rhombohedral Co3In3P4 (R3m) was studied in ML-r2SCAN+rVV10, where its predicted band gap equals 0.00 eV.